Machine-learning estimates, not calculations

{"compound": "silicon ditelluride (101̄0) (P3̄m1)/germanium dioxide (101̄1) (P3₁21)", "method": "estimated r²SCAN+rVV10", "remark": "this method failed a lab check: work of separation", "work of separation [J/m²]": 0.95}